1. rhombohedral Ba4In2Se5 (space group R-3m): ML-r²SCAN ε_inf 6.21
2. amorphous Sn15Sb5Te74S6 (at.%): ML-r²SCAN+rVV10 (remark: a learned potential made the glass) density ρ 5.80 g/cm3
3. largely disordered Al3Cu/a-HfO2, interfacial oxygen 7 nm⁻²: ML-r²SCAN (remark: a learned potential made the glass) unrelaxed work of separation 3.51 J/m²
4. ZnAl2As2Te (space group Pmn21), N on Te's site: ML-r²SCAN+rVV10 with HSE06 band edges (remark: further charges may be stable) trap level E_t − E_v (-/0) 0.03 eV